Rough figures, taken from calculations and perturbed at random

| formula | system | functional | remark | binding energy (positive if they attract) (between neutral defects) [eV] |
|---|---|---|---|---|
| 4H-silicon carbide | vacancy-vacancy pair (V_{C}–V_{Si}) | approximate DFT-HSE06 | v_Si can rearrange into a lower defect | 4.28 |